orthorhombic MgSn₂O₅ in Cmcm, carriers: holes by ML-HSE06 with spin-orbit coupling where it matters, averaged at 300 K, over all directions → avg. m_h* at the HSE06 level 1.77 m_0
Fe(110) in contact with TiC(110) by ML-r2SCAN+rVV10 (remark: this method failed a lab check) → W_sep 4.92 J/m^2